Machine-learning estimates, not calculations

film of HoS(100) [Fm$\bar{3}$m] on Mo$_2$N(001) [I4$_1$/amd] by estimated r2SCAN+rVV10 -> work of separation W$_{sep}$ 1.98 J m-2
Imm2 Cu2SnTe3(010) on Fm-3m Rb2PbCl6(110) by estimated r2SCAN+rVV10 (remark: this method failed a lab check: work of separation) -> work of separation W$_{sep}$ 0.47 J m-2
film of SrTl(100) [Pm$\bar{3}$m] on AgScSe$_2$(10$\bar{1}$0) [P$\bar{3}$m1] by estimated r2SCAN+rVV10 (remark: this method failed a lab check: work of separation) -> work of separation W$_{sep}$ 1.65 J m-2
film of BaO$_2$(001) [I4/mmm] on Li$_2$CN$_2$(101) [I4/mmm] by estimated r2SCAN+rVV10 -> work of separation W$_{sep}$ 0.48 J m-2
film of ScNiBi(110) [F$\bar{4}$3m] on LiAlGe(110) [F$\bar{4}$3m] by estimated r2SCAN+rVV10 -> work of separation W$_{sep}$ 2.09 J m-2
film of W(111) [Im$\bar{3}$m] on La(111) [Fm$\bar{3}$m] by estimated r2SCAN+rVV10 -> work of separation W$_{sep}$ 3.63 J m-2
film of SiTe$_2$(0001) [P$\bar{3}$m1] on BAs(110) [F$\bar{4}$3m] by estimated r2SCAN+rVV10 (remark: this method failed a lab check: work of separation) -> work of separation W$_{sep}$ 0.49 J m-2
film of ThN(100) [Fm$\bar{3}$m] on LaCu$_2$(0001) [P6/mmm] by estimated r2SCAN+rVV10 -> work of separation W$_{sep}$ 2.43 J m-2
Pa-3 PtAs2(110) on P21/m TiS3(001) by estimated r2SCAN+rVV10 -> work of separation W$_{sep}$ 0.48 J m-2
film of Nb(100) [Im$\bar{3}$m] on YSe(100) [Fm$\bar{3}$m] by estimated r2SCAN+rVV10 -> work of separation W$_{sep}$ 1.82 J m-2
film of Nb$_4$AlC$_3$(0001) [P6$_3$/mmc] on Li$_2$O(111) [Fm$\bar{3}$m] by estimated r2SCAN+rVV10 (remark: this method failed a lab check: work of separation) -> work of separation W$_{sep}$ 1.84 J m-2
film of Nb$_3$Si$_2$(110) [P4/mbm] on Pt$_6$Si$_5$(001) [P2$_1$/m] by estimated r2SCAN+rVV10 -> work of separation W$_{sep}$ 4.03 J m-2
P63/mmc TaS2(0001) on I4/mcm Hf2Si(101) by estimated r2SCAN+rVV10 -> work of separation W$_{sep}$ 2.16 J m-2
BeO(10$\bar{1}$0)/Y(0001) interface by estimated r2SCAN+rVV10 (remark: this method failed a lab check: a work of adhesion's change between two substrates) -> work of separation W$_{sep}$ 0.92 J m-2
W$_5$Si$_3$(101)/Pt$_3$Sn(111) interface by estimated r2SCAN+rVV10 (remark: this method has passed no lab check, and failed one on pairs that react) -> work of separation W$_{sep}$ 3.65 J m-2
film of Cu$_2$GeTe$_3$(010) [Imm2] on SrMg$_2$N$_2$(10$\bar{1}$1) [P$\bar{3}$m1] by estimated r2SCAN+rVV10 (remark: this method failed a lab check: work of separation) -> work of separation W$_{sep}$ 0.67 J m-2